Estimates, from a fitted model

Each compound, then its ML-estimated static dielectric constant
rhombohedral Ag<sub>3</sub>PSe<sub>3</sub> (R3c, no. 161) 17
RbSe<sub>3</sub> 9
cubic Cs<sub>2</sub>MnCl<sub>6</sub> (Fm-3m, no. 225) 5.9
AuI3 8
Ca<sub>2</sub>Be<sub>6</sub>SiC<sub>3</sub> 18
tetragonal Sr<sub>2</sub>GdNbO<sub>6</sub> (I4/m, no. 87) 33
rhombohedral K<sub>0.47</sub>Li<sub>0.53</sub>SbTe<sub>3</sub> (R3c, no. 161) 30
ZnZrO<sub>3</sub> 22
Sr0.78Fe0.22O (Fm-3m) 14
KNdNb<sub>2</sub>O<sub>7</sub> 52
Gd<sub>0.4</sub>Y<sub>1.6</sub>Ge<sub>2</sub>O<sub>7</sub> 11
MnFeO<sub>2</sub> 17
Ir<sub>0.134</sub>Na<sub>0.536</sub>S<sub>2</sub> 7.8
IF 5.7
LiSc4GaO8 (F-43m) 14
BCuSe<sub>2</sub> 9
Eu3ScWO9 21
BaMnV<sub>2</sub>O<sub>7</sub> 12
Ho<sub>4</sub>Ni<sub>3</sub>O<sub>10</sub> 21
CaLaTiSb<sub>3</sub>O<sub>12</sub> 18
HoTaSiO6 17
Sr<sub>2</sub>NdNbO<sub>6</sub> 31
La<sub>4</sub>ZnW<sub>3</sub>O<sub>16</sub> 21
Sc<sub>2</sub>Re<sub>3</sub>O<sub>12</sub> 9
Cs<sub>2</sub>RbH<sub>3</sub>O<sub>3</sub> 9
PbGe<sub>0.56</sub>Ti<sub>0.44</sub>O<sub>3</sub> 290
MgSeO4 7.0
Na<sub>2</sub>CuO<sub>2</sub> 9
Sc<sub>6</sub>Ge<sub>2</sub>Se<sub>3</sub>O<sub>10</sub> 16
Ca<sub>3</sub>V<sub>2</sub>Se<sub>8</sub> 16
Cu<sub>2</sub>VO<sub>3</sub>(PO<sub>4</sub>) 9
EuTiNbO<sub>6</sub> 34